Task: estimate the ML-r²SCAN result for MoW2S9 (Cmce).
Answer: optical permittivity ε_opt 7.6

Q: What does ML-r2SCAN and r2SCAN+rVV10 give for RaSe₃ (P-42₁m, #113)?
A: The optical permittivity ε_opt is 7.1.

Task: estimate the ML-HSE06, on the structure from r2SCAN+U result for TiVO₅H (P2₁/c, #14).
Answer: optical permittivity ε_opt 4.2

Task: estimate the ML-r²SCAN result for RaSnO2 (Pmmn).
Answer: high-frequency dielectric constant ε_∞ (r2SCAN) 5.1

Q: What does ML-r2SCANh give for LuO₄N (I-4, #82)?
A: The optical permittivity ε_opt is 2.4.

Q: What does ML-r²SCAN give for Hf₃S₅O₃ (P2₁/c, #14)?
A: The high-frequency dielectric constant ε_∞ (r2SCAN) is 6.5.

Q: What does ML-HSE give for Be₂₇PoS₂₆ (R3m, #160)?
A: The optical permittivity ε_opt is 5.1.

Q: What does ML-r2SCAN+rVV10 and HSE06 give for Ag₃TbTe₃ (R-3, #148)?
A: The optical permittivity ε_opt is 9.

Task: estimate the ML-HSE result for Mg3InSb3 (P63/m).
Answer: optical permittivity ε_opt 12

Task: estimate the ML-r²SCAN result for PaO₅P (C2/c, #15).
Answer: optical permittivity ε_opt 3.2

Task: estimate the ML-r2SCAN+U and HSE06 result for MnSiO₃ (Pmn2₁, #31).
Answer: optical permittivity ε_opt 2.9

Q: What does ML-HSE give for Y2CuB4O10 (P21/c)?
A: The optical permittivity ε_opt is 3.5.